A machine-learned model estimated all of the following values to approximate the stated functional; they are not calculations or measurements. Some random noise has been added.

If you need the relaxed film-substrate work of separation for the Pb(111)/YF3(111) (β-YF3 structure) interface after the addition of a sheet density of 2.5e14 fluorine atoms per cm² (remark: this method failed a lab check: a work of adhesion's change between two substrates), ML-r2SCAN+rVV10 gives 0.73 J/m².
Evaluating the interfacial work of separation (both surfaces relaxed, impurity retained by the one that binds it more strongly) for Cd(0001) on BaWO4(001) (scheelite structure) with a sheet density of 2.4e14 oxygen atoms per cm² where the two meet (remark: this method failed a lab check: a work of adhesion's change between two substrates) with ML-r2SCAN+rVV10 gives 0.7 J/m².
Going by ML-r2SCAN+rVV10, the relaxed work of separation for TaN-terminated Ta2N(11-21) (ε-Fe2N structure) coated with Mo(110), with 5.9 atoms/nm² of titanium at the boundary (remark: this method has passed no lab check, and failed one on pairs that react) should be 4.1 J/m².
The ML-DFT-r2SCAN data give the relaxed interfacial work of separation for a layer of Ni(001) on a substrate of HfO2(101) (tetragonal zirconia structure) with 5.6e14 atoms/cm² of nitrogen sandwiched between them (remark: not checked against measurements) as 0.3 J/m².
Based on ML-DFT-r2SCAN, the relaxed work of adhesion for Nb(110) deposited over manganese at a dose of 8.8e14 cm^-2 on N-terminated Ta2N(-12-11) (ε-Fe2N structure) (remark: not checked against measurements) is estimated at 4.2 J/m².
We report the ML-r2SCAN+rVV10 relaxed separation energy per unit area for the TiN(001)-on-Ti-terminated Ti2AlC(0001) (211 MAX structure) interface carrying 3.1 atoms/nm² of phosphorus (remark: this method has passed no lab check, and failed one on pairs that react) as 1.0 J/m².
The short answer is that the ML-r2SCAN+rVV10 relaxed work of separation (impurity left on the energetically preferred surface) for the Ni(111)/N-terminated Ta2N(-12-11) (ε-Fe2N structure) junction incorporating carbon at 1/4 monolayer coverage (remark: this method has passed no lab check, and failed one on pairs that react) is 3.54 J/m².
The work of separation for an overlayer of Sn(100) on MoN(0001) (δ-MoN structure) with carbon at a dose of 9.7e14 cm^-2 at the buried interface (remark: not checked against measurements), according to ML-DFT-r2SCAN, is 0.69 J/m².
The ML-DFT-r2SCAN prediction for the relaxed separation work of the Ag(111)/GeO2(101) (rutile structure) boundary decorated with 1.3e15 atoms/cm² of carbon (remark: not checked against measurements) is 0.1 J/m².
